Crystal  Symmetry  Functional  Lowest plasmon excitation energy [eV]
Hf$_{6}$Pt$_{2}$H (hafnium platinum hydride)  P2$_{1}$/c  ML-r2SCAN  16.0
WFe3Pd2  P4/mmm  ML-r2SCAN  14.7
Y4Al3In  I4/mmm  ML-r2SCAN  13.1
TiVCrMn intermetallic  P4mm  ML-r2SCAN  11.4
Zr$_{3}$NbAl$_{12}$ intermetallic  P$\bar{3}$m1  ML-r2SCAN  16.5
Pd$_{6}$Ga$_{8}$Al intermetallic  R$\bar{3}$  ML-r2SCAN  14.8
Ti$_{2}$NP  P6$_{3}$/mmc  ML-r2SCAN  19.2
PdIr$_{2}$Al$_{3}$ intermetallic  P4/mmm  ML-r2SCAN  20.9
DyAl$_{2}$ intermetallic  Cmc2$_{1}$  ML-r2SCAN  14.4
Sc2Pd9Bi  P4/mmm  ML-r2SCAN  9.1
TmV$_{6}$Sn$_{6}$ intermetallic  P6/mmm  ML-r2SCAN  17.0
W$_{4}$Mn$_{5}$Zn intermetallic  P4/mmm  ML-r2SCAN  19.6